Surrogate-model predictions

## CaAgAs (10-10) [P-62m] grown on SnSe (100) [Pnma]
ML-r2SCAN+rVV10 results
separation work: 0.96 J/m2